Learned estimates of DFT results for materials that may not exist:

Crystal  Space group  Functional  Density of states at the Fermi level [per eV per atom]
GdU4Al15  R-3m  ML-DFT-r2SCAN  0.541